Wherever a method is named below, the value is a machine-learned estimate of what it would give, not a calculation or measurement. Some random noise has been added.

For Ti-ended Ti5Si3(10-11) (Mn5Si3 structure) coated with Na(110), with 9.0 Al atoms per square nanometre at the boundary (remark: not checked against measurements), the work of adhesion (energy per area to part the interface into relaxed surfaces, leaving the impurity where the energy is lower) at the estimated r2SCAN level of theory is 0.8 J/m².
According to estimated HSE06, the pair binding strength (energy by which the neutral pair lies below its separate neutral constituents) for the Au_i defect paired with an extra Ag atom between lattice sites at nearest-neighbour distance in Ge equals 1.40 eV.
If you need the film-substrate work of separation (including relaxation, with the impurity remaining on the surface where it is more stable) for an interface holding Mn at a coverage of 0.44 ML between Ir(111) and B-ended aluminium diboride-type TiB2(0001) (remark: this method has passed no lab check, and failed one on pairs that react), estimated r2SCAN+rVV10 gives about 4.4 J/m².
The estimated r2SCAN+rVV10 number for the work of separation (relaxed separated slabs minus the joined interface, per unit area, with the impurity on its preferred side) of a layer of TiN(001) on a substrate of VB(101) (CrB structure) with Mg at a dose of 4.4e14 cm^-2 sandwiched between them (remark: this method has passed no lab check, and failed one on pairs that react) is 1.9 J/m².
Going by estimated r2SCAN+rVV10, the work of separation (relaxed, with the impurity staying on whichever surface gives the lower energy) for the Ta(110)/molybdenum disilicide-type MoSi2(001) junction incorporating H at 6.5 atoms per nm² (remark: this method has passed no lab check, and failed one on pairs that react) should be 3.7 J/m2.
Note that the estimated HSE06 defect-pair binding energy (all species neutral, positive for attraction) for substitutional Bi on the W site and N on the Se sublattice on neighbouring sites in monolayer WSe2 is 1.5 eV.
This section concerns a complex of an adsorbed Nb atom and an adsorbed S atom at nearest-neighbour separation in monolayer WSe2, whose complex binding energy (sum of the two neutral formation energies minus that of the neutral pair) in estimated HSE06 is 2.74 eV.
The estimated r2SCAN value of the relaxed work of separation (impurity left on the energetically preferred surface) for Pd(001) in contact with corundum-type Al2O3(11-20) across an interface containing 9.8 atoms of S per square nanometre (remark: not checked against measurements) is 0.1 J/m2.
Turning to the nearest-neighbour configuration of interstitial Hf and Sn on the La sublattice in rhombohedral LaAlO3, the estimated HSE06 binding energy (neutral pair relative to its separate neutral parts, positive if bound) amounts to 4.2 eV.
